In3AlSb4 in P-43m, Sb on In's site
functional: ML-DFT-HSE06
remark: further charges may be stable
transition level above valence band (+1/0): 0.7 eV

Ag6Mo3S20Te4 in C2/c, Te vacancy (VTe)
functional: ML-r²SCAN with HSE06 band edges
remark: further charges may be stable
transition level above valence band (+1/0): 0.3 eV

bismuth phosphate in P2_1/m, Fe at the Bi position (FeBi)
functional: ML-DFT-HSE06
remark: further charges may be stable
transition level above valence band (+1/0): 0.3 eV

BeMg2P2 in P3m1, Al at the Mg position (AlMg)
functional: ML-DD-RSH-CAM
remark: further charges may be stable
transition level above valence band (+1/0): 1.7 eV